Estimates, from a fitted model

Yes — the room-temperature ML-estimated volume per atom of MgHgGeS4 is 22.6 Å³.
Yes — the room-temperature ML-estimated volume per atom of Ca2PrSbO6 is 13.85 Å³.
Yes — the room-temperature ML-estimated volume per atom of La3GaN (lanthanum gallium nitride) is 26.5 Å³.
Yes — the room-temperature ML-estimated volume per atom of SrMo2O7 (strontium molybdenum oxide) is 17.31 Å³.
Yes — the room-temperature ML-estimated volume per atom of Rb2NaInP2 (rubidium sodium indium phosphide) is 29.1 Å³.
Yes — the room-temperature ML-estimated volume per atom of CuH2C3ON is 11.39 Å³.
Yes — the room-temperature ML-estimated volume per atom of RbI0.8Br0.2 is 48.2 Å³.
Yes — the room-temperature ML-estimated volume per atom of S4SbYb is 22.7 Å³.